Estimated by a model fitted to DFT

Q: What does surrogate r2SCAN+rVV10 give for P6222 CrSi2(10-10) on Fm-3m CsH(110)?
A: The separation work is 1.48 J/m2.

Task: estimate the surrogate r2SCAN+rVV10 result for Fm-3m Au(111) on P63/mmc WB2(0001).
Answer: separation work 4.53 J/m2